Estimates, from a fitted model

Columns: ML-estimated bulk modulus [GPa]; ML-estimated highest optical phonon frequency [cm⁻¹]
SrHf2Bi2: 65, 170
SnV₂N: 160, 550
Sn₂SrO₄: 72, 660
La0.01Lu0.99Fe2O4: 137, 690
Cr₂GaB: 179, 700
ErRu4P12: 181, 510
CuSi₂: 112, 430
Cr₂Li₂: 39.5, 370
monoclinic NdGdO₃ (space group C2/m): 139, 590
ZrCr₂O₈: 53, 1000
tetragonal Ag₃YB (space group P4mm): 100, 520
thulium(III) telluride: 40.6, 160
B₂Pt: 274, 860
Hf₃Al₀.₅₃Si₁.₄₇: 141, 430
GeZr: 130, 260
TmLiAs (space group P63/mmc): 71, 350